* trigonal La2MgIn6 (No. 164): ML-r2SCAN bulk modulus K 55 GPa
* CsSrRu2Pt2As4 (P-4m2): ML-r2SCAN bulk modulus K 62 GPa
* rhombohedral AuAl31O48 (No. 146): ML-r2SCAN bulk modulus K 252 GPa
* tetragonal Hf9Cu2Si3C4 (No. 87): ML-r2SCAN bulk modulus K 168 GPa
* monoclinic YScZn3 (No. 12): ML-r2SCAN bulk modulus K 74 GPa
* monoclinic Ta8Sn2Si (No. 12): ML-r2SCAN bulk modulus K 184 GPa
* rhombohedral ordered In0.25Al0.75 (No. 166): ML-r²SCAN+rVV10 bulk modulus K 72 GPa
* tetragonal Mg4IrLa (No. 140): ML-r2SCAN bulk modulus K 52 GPa
* Ga13As2 (P-1): ML-r2SCAN bulk modulus K 56 GPa
* monoclinic SrCa2Pd2 (No. 15): ML-r2SCAN bulk modulus K 38 GPa
* rhombohedral YBi3Te6 (No. 166): ML-r²SCAN+rVV10 bulk modulus K 28 GPa
* Pt13Te23 (P31m): ML-r²SCAN+rVV10 bulk modulus K 56 GPa
* monoclinic Na2Pb3S4 (No. 12): ML-r2SCAN bulk modulus K 26 GPa
* rhombohedral PrAg3Te3 (No. 148): ML-r2SCAN bulk modulus K 38 GPa
* monoclinic Ca3RhSn3 (No. 12): ML-r2SCAN bulk modulus K 53 GPa
* orthorhombic Pd2Fe4Al3Cu (No. 38): ML-r2SCAN bulk modulus K 154 GPa